Output of a DFT surrogate for known or invented materials (not calculations)

With ML-r²SCAN, we obtain for IO6RbSn (P6_322, hexagonal) a low-frequency dielectric constant of 6.5.